* orthorhombic Ca2HgGa (No. 26): ML-r²SCAN shear modulus 20.9 GPa
* orthorhombic Hf2V7GaIr3Ru3 (No. 47): ML-r²SCAN shear modulus 107 GPa
* triclinic SrScRhS4 (No. 2): ML-r²SCAN shear modulus 34.4 GPa
* rhombohedral CaLaON (No. 160): ML-r2SCAN+rVV10 shear modulus 54 GPa
* trigonal Sn6Ge8N7 (No. 162): ML-r²SCAN shear modulus 35.6 GPa
* tetragonal Sc3Ag2In (No. 123): ML-r²SCAN shear modulus 35.2 GPa
* cubic ThNb2O7 (No. 205): ML-r²SCAN shear modulus 22.9 GPa
* orthorhombic La3MgBiSe7 (No. 58): ML-r²SCAN shear modulus 28.1 GPa
* monoclinic LaY8InPd4 (No. 3): ML-r²SCAN shear modulus 19.1 GPa
* monoclinic Ca2InVO6 (No. 14): ML-r²SCAN shear modulus 81 GPa
* tetragonal BeBr2 (beryllium bromide) (No. 137): ML-r2SCAN+rVV10 shear modulus 15.1 GPa
* tetragonal Cs2MnBr4 (cesium tetrabromomanganate(II)) (No. 139): ML-r²SCAN shear modulus 7.8 GPa